Learned estimates of DFT results for materials that may not exist:

ML-r2SCAN run on La6FeGa2 in P-62m, (10-10) face finished: surface energy γ = 0.78 J m⁻²